A fitted model's guesses for possibly hypothetical materials (not simulated directly).

crystal & symmetry & functional & cohesive energy including spin-orbit coupling [eV per atom] \\
\hline
intermetallic Zr2VRh & P4/mmm & ML-r2SCAN meta-GGA & 5.73 \\